Learned estimates of DFT results for known or invented materials (not calculations)

[ML-HSE06+SOC] In0.4375Ga0.5625As/Zn0.375Cd0.625Se0.9375Te0.0625 on InP(110) (remark: this method failed a lab check): hole barrier from the first layer into the second = 0.7 eV
[ML-HSE06+SOC] GaAsSb (Sb content 62.5%)/In0.625Al0.0625Ga0.3125As grown on GaSb(001) (remark: this method failed a lab check): hole barrier from the first layer into the second = 0.4 eV
[ML-HSE06+SOC] In0.625Ga0.375P/Si0.9375Ge0.0625 on Si0.25Ge0.75(001) (remark: this method failed a lab check): hole barrier from the first layer into the second = -0.2 eV
[ML-HSE06+SOC] InAlAs (In content 43.75%)/In0.3125Al0.6875As0.8125Sb0.1875 grown on GaAs(001) (remark: this method failed a lab check): hole barrier from the first layer into the second = -0.3 eV
[ML-HSE06+SOC] SiGe (Ge content 43.75%)/InAs grown on GaAs(110) (remark: this method failed a lab check): hole barrier from the first layer into the second = -0.2 eV
[ML-HSE06+SOC] In0.625Al0.1875Ga0.1875P/AlGaAs (Al content 75%) grown on InP(001) (remark: this method failed a lab check): hole barrier from the first layer into the second = -0.2 eV
[ML-HSE06+SOC] Zn0.0625Cd0.9375Se/In0.0625Al0.9375As0.125Sb0.875 on ZnTe(001) (remark: this method failed a lab check): hole barrier from the first layer into the second = -1.2 eV
[ML-HSE06+SOC] In0.375Al0.1875Ga0.4375N/In0.0625Al0.9375N on Al0.1875Ga0.8125N(0001) (remark: this method failed a lab check): hole barrier from the first layer into the second = 0.8 eV
[ML-HSE06+SOC] Al0.0625Ga0.9375As0.5625Sb0.4375/InP grown on In0.625Al0.375As(001) (remark: this method failed a lab check): hole barrier from the first layer into the second = 0.8 eV
[ML-HSE06+SOC] In0.1875Al0.8125As0.75Sb0.25/Hg0.5625Cd0.4375S on InP(001) (remark: this method failed a lab check): hole barrier from the first layer into the second = 0.8 eV
[ML-HSE06+SOC] SiGe (Ge content 62.5%)/Zn0.5Mg0.5S0.5Se0.5 grown on GaAs(110) (remark: this method failed a lab check): hole barrier from the first layer into the second = 2.1 eV
[ML-HSE06+SOC] SiGe (Ge content 81.25%)/SiGe (Ge content 87.5%) grown on Si(001) (remark: this method failed a lab check): hole barrier from the first layer into the second = -0.1 eV
[ML-HSE06+SOC] InAlN (In content 12.5%)/AlGaN (Al content 43.75%) grown on Al0.375Ga0.625N(0001) (remark: this method failed a lab check): hole barrier from the first layer into the second = -0.1 eV
[ML-HSE06+SOC] InP/In0.125Al0.875As0.4375Sb0.5625 on InAs(001) (remark: this method failed a lab check): hole barrier from the first layer into the second = -0.3 eV
[ML-HSE06+SOC] InAsP (P content 43.75%)/In0.125Al0.625Ga0.25As0.5Sb0.5 grown on GaSb(001) (remark: this method failed a lab check): hole barrier from the first layer into the second = -0.3 eV
[ML-HSE06+SOC] InGaAs (In content 50%)/In0.1875Al0.75Ga0.0625As0.625Sb0.375 grown on In0.75Al0.25As(001) (remark: this method failed a lab check): hole barrier from the first layer into the second = 0.1 eV
[ML-HSE06+SOC] InAlP (In content 37.5%)/GaAsP (P content 62.5%) grown on GaP(001) (remark: this method failed a lab check): hole barrier from the first layer into the second = -0.5 eV
[ML-HSE06+SOC] MgSe0.625Te0.375/In0.3125Ga0.6875Sb on GaSb(001) (remark: this method failed a lab check): hole barrier from the first layer into the second = -1.8 eV
[ML-HSE06+SOC] In0.5625Al0.0625Ga0.375As/GaSb grown on InP(001) (remark: this method failed a lab check): hole barrier from the first layer into the second = -0.9 eV
[ML-HSE06+SOC] Ge0.9375Sn0.0625/Si on Si0.25Ge0.75(001) (remark: this method failed a lab check): hole barrier from the first layer into the second = 0.8 eV
[ML-HSE06+SOC] ZnSe/InAlP (In content 37.5%) grown on GaP(001) (remark: this method failed a lab check): hole barrier from the first layer into the second = -0.1 eV
[ML-HSE06+SOC] GaSb/InAlAs (In content 18.75%) grown on In0.75Al0.25As(001) (remark: this method failed a lab check): hole barrier from the first layer into the second = 1.0 eV
[ML-HSE06+SOC] SiGe (Ge content 84.375%)/Si0.65625Ge0.28125Sn0.0625 grown on Si0.75Ge0.25(001) (remark: this method failed a lab check): hole barrier from the first layer into the second = 0.4 eV
[ML-HSE06+SOC] AlAsP (P content 68.75%)/In0.375Al0.625As0.9375P0.0625 grown on GaAs(001) (remark: this method failed a lab check): hole barrier from the first layer into the second = -0.6 eV
[ML-HSE06+SOC] GaAsP (P content 12.5%)/AlGaP (Al content 50%) grown on AlP(001) (remark: this method failed a lab check): hole barrier from the first layer into the second = 0.9 eV
[ML-HSE06+SOC] In0.375Al0.625P0.9375Sb0.0625/InAlP (In content 12.5%) grown on GaAs(001) (remark: this method failed a lab check): hole barrier from the first layer into the second = 0.3 eV
[ML-HSE06+SOC] MgSe/AlAs grown on In0.375Al0.625As(001) (remark: this method failed a lab check): hole barrier from the first layer into the second = -1.5 eV
[ML-HSE06+SOC] Hg0.25Zn0.75Se0.9375Te0.0625/Hg0.0625Cd0.9375S on GaSb(001) (remark: this method failed a lab check): hole barrier from the first layer into the second = 0.7 eV
[ML-HSE06+SOC] AlInN (Al content 43.75%)/GaN grown on GaN(0001) (remark: this method failed a lab check): hole barrier from the first layer into the second = 0.3 eV
[ML-HSE06+SOC] Zn0.5Mg0.5Se/Si0.3125Ge0.6875 on InP(001) (remark: this method failed a lab check): hole barrier from the first layer into the second = -1.8 eV
[ML-HSE06+SOC] SiGe (Ge content 56.25%)/SiGe (Ge content 90.625%) grown on GaAs(001) (remark: this method failed a lab check): hole barrier from the first layer into the second = -0.2 eV
[ML-HSE06+SOC] Al0.4375Ga0.5625Sb/AlSb on GaSb(110) (remark: this method failed a lab check): hole barrier from the first layer into the second = 0.2 eV